Machine-learning estimates, not calculations

With ML-predicted r²SCAN+rVV10, we obtain for an InP (110)/Ba$_{3}$MgNb$_{2}$O$_{9}$ (11$\bar{2}$0) junction a work of separation (WoS) of 1.03 J/m2.

Calculations on a Na (110)/ScSe (100) junction with ML-predicted r²SCAN+rVV10 yield a work of separation (WoS) of 0.48 J/m2.

Calculations on a NdZn (110)/Mo$_{2}$GaC (10$\bar{1}$2) junction with ML-predicted r²SCAN+rVV10 yield a work of separation (WoS) of 2.85 J/m2.

Calculations on a Mg$_{2}$NF (101)/Sr$_{2}$PdO$_{3}$ (001) junction with ML-predicted r²SCAN+rVV10 yield a work of separation (WoS) of 0.77 J/m2.

With ML-predicted r²SCAN+rVV10, we obtain for F-43m TmNiSb(110) on Pnma GeS(100) a work of separation (WoS) of 1.14 J/m2.

With ML-predicted r²SCAN+rVV10, we obtain for an Yb (100)/HfMo$_{2}$ (100) junction a work of separation (WoS) of 2.74 J/m2.

With ML-predicted r²SCAN+rVV10, we obtain for a LaMg$_{3}$ (111)/CaGe$_{2}$O$_{5}$ (010) junction (remark: this method failed a lab check: work of separation) a work of separation (WoS) of 2.15 J/m2.

With ML-predicted r²SCAN+rVV10, we obtain for a Pd (100)/Ge (111) junction (remark: this method failed a lab check: work of separation) a work of separation (WoS) of 3.25 J/m2.

Calculations on a ZnGa$_{2}$O$_{4}$ (110)/SnF$_{3}$ (110) junction with ML-predicted r²SCAN+rVV10 yield a work of separation (WoS) of 1.29 J/m2.

Calculations on a GdAlO$_{3}$ (001)/Sc$_{2}$Se$_{3}$ (001) junction with ML-predicted r²SCAN+rVV10 yield a work of separation (WoS) of 1.44 J/m2.

Calculations on the Hf (0001)/CaMoO$_{4}$ (001) interface with ML-predicted r²SCAN+rVV10 (remark: this method failed a lab check: a work of adhesion's change between two substrates) yield an interfacial cleavage energy of 2.91 J/m2.

Calculations on a Ni$_{2}$Si (001)/Sr$_{2}$SnS$_{4}$ (010) junction with ML-predicted r²SCAN+rVV10 (remark: this method failed a lab check: work of separation) yield a work of separation (WoS) of 1.04 J/m2.